Neural-network predictions for materials that may not exist (not calculations):

Within ML-r2SCAN with HSE06 band edges, LaPd5 on a diamond(111) substrate (remark: this method failed a lab check) is found to have a Schottky barrier to the conduction band of 4.0 eV.

Within ML-r2SCAN with HSE06 band edges, YGa2 on an InGaAs2(110) substrate (remark: this method failed a lab check) is found to have a Schottky barrier to the conduction band of -0.2 eV.